Estimated by a model fitted to DFT

Task: estimate the ML-HSE06 result for the F–Cr complex (F<sub>O</sub>–Cr<sub>i</sub>) in monoclinic hafnia (P2<sub>1</sub>/c) (remark: shallow levels aren't counted).
Answer: E<sub>CBM</sub> - E(2+/3+) 3.15 eV